Values estimated by a neural network (not simulated directly).

We ran ML-HSE06 with spin-orbit coupling where it matters, over all directions on Sn₂Ca₅As₆ [No. 55] (carriers: electrons) and found that its conduction-band effective mass is 0.193 m_0.
When RbLuCaSeS₂ [No. 63] is calculated with ML-r²SCAN, the conduction-band effective mass is 0.59 m_0.
We ran ML-r2SCAN+rVV10 on Cd₂Rb₂Se₂S [No. 12] and found that its conduction-band effective mass is 0.262 m_0.
When C7H6ClNO3S [P21/c] is calculated with ML-r2SCAN+rVV10, the conduction-band effective mass is 6.4 m_0.